crystal  symmetry  functional  predicted energy gap [eV]
C$_{7}$H$_{10}$N$_{2}$O$_{5}$  P2$_{1}$  ML-HSE06  5.0
KY2TlH5Rh  P1  ML-HSE06  0.8
Cs7SrSBr8F  P1  ML-HSE06  3.7
H$_{2}$GaSe$_{2}$S  Cc  ML-HSE06  3.2
Cs$_{2}$Al$_{2}$O(OH)$_{6}$  Aea2  ML-GW (G₀W₀@r2SCAN)  8.0
TiTa2O7  P63/mmc  ML-HSE06 with spin-orbit coupling  3.5
ScGa5(BO3)6  P-3  ML-HSE06  6.6
La3Bi5O12  I213  ML-GW (G₀W₀@r2SCAN)  4.1